crystal & space group & system & theory & remark & result \\
\hline
ZrMo$_2$ contact to GaN(0001) & - & - & ML-r2SCAN with HSE06 band edges & this method failed a lab check & electron barrier 0.80 eV \\
GdHfMg$_2$ & P4/mmm, no. 123 & (1 0 0) facet & ML-r2SCAN+rVV10 & - & work function 3.37 eV \\
InAs/Al$_{0.1875}$In$_{0.8125}$As interface grown on In$_{0.125}$Al$_{0.875}$Sb(001) & - & - & ML-HSE06 with spin–orbit coupling & this method failed a lab check & hole barrier from the first layer into the second 0.02 eV \\
a-Al$_{0.7}$Si$_{0.3}$ON$_{0.43}$/GaN interface & - & - & ML-r2SCAN with hybrid band edges & a learned potential made the glass; this method failed a lab check & electron barrier 2.58 eV \\
AlP0.75Sb0.25/InP on Al0.0625Ga0.9375As(110) & - & - & ML-HSE06 with spin–orbit coupling & this method failed a lab check & electron barrier from the first layer into the second -0.05 eV \\
C$_2$Ca$_{18}$Ge$_3$O$_{28}$ & Fm$\bar{3}$m, no. 225 & - & ML-r2SCANh & without LO-TO splitting & highest zone-center phonon 1113 cm-1 \\
NVZr$_2$ & Cmcm, no. 63 & - & ML-DFT-r2SCAN & - & shear modulus 90 GPa \\
Fe-P-Si-Sn glass (33 at.% P, 8 at.% Si and 5 at.% Sn, balance Fe) & - & - & ML-DFT-r2SCAN & a learned potential made the glass; the modulus is about 15% above a fully relaxed glass's & Young's modulus 140 GPa \\
CsLaTe$_3$Zn & Cmcm, no. 63 & at T = 300 K & ML-r2SCAN+rVV10 & - & isotopically pure lattice thermal conductivity 0.84 W/(m K) \\
AuGaPt$_2$ & P4/mmm, no. 123 & - & ML-DFT-r2SCAN & - & shear modulus 52 GPa \\
NdIr2P2 & I4/mmm & - & ML-DFT-r2SCAN & - & shear modulus 85 GPa \\
NiSn$_3$Zr$_5$ & P6$_3$/mcm, no. 193 & - & ML-DFT-r2SCAN & - & predicted band gap 0.00 eV \\
CsO$_8$ScSe$_2$ & P$\bar{3}$m1, no. 164 & (0001) facet & ML-r2SCAN+rVV10 & - & ionization potential 6.18 eV \\
HfN(110) covered by Tl(0001) & - & - & ML-r2SCAN+rVV10 & this method failed a lab check & work of separation 1.76 J/m² \\
Nb2Co3ZnGe4 & P-4m2 & - & ML-DFT-r2SCAN & - & predicted band gap 0.00 eV \\
Al$_2$AsP & R3m, no. 160 & (11$\bar{2}$0) facet & ML-DFT-r2SCAN & - & ionization potential 5.76 eV \\